Wherever a method is named below, the value is a machine-learned estimate of what it would give, not a calculation or measurement. Some random noise has been added.

The ML-estimated r2SCAN segregation energy (minimum dopant energy over interface sites minus its energy within the semiconductor) for one Ta atom in an interstitial position located at the Ge(001)/Y boundary (remark: an idealized interface) is -3.17 eV.
The short answer is that the ML-estimated HSE06 binding energy (positive if they attract) (between neutral defects) for a Cl substitutional on As adjacent to a Nb interstitial in Al1 As1 is about 0.69 eV.
Next is Be on the Ge sublattice at the interface that Ge(001) forms with NiSi2 (remark: an idealized interface), where ML-estimated r2SCAN puts the bulk-to-interface segregation energy at -1.8 eV.
Using ML-estimated r2SCAN, we find that the best-site segregation energy (interface minus semiconductor interior) for a single Ti interstitial at the interface of YSb on Ge(001) (remark: an idealized interface) is -1.5 eV.
The short answer is that the ML-estimated r2SCAN best-site segregation energy for an interstitial vanadium atom at the Ru2Si/SiGe(110) interface (remark: an idealized interface) is about -2.5 eV.
Modelling the defect in diamond cubic Si (Fd-3m) made by adding an extra Na atom between lattice sites to a vacant site bordered by two As in substitutional positions with ML-estimated HSE06, one finds that the trapping energy (energy released when the neutral cluster binds one more neutral interstitial) is 2.1 eV.
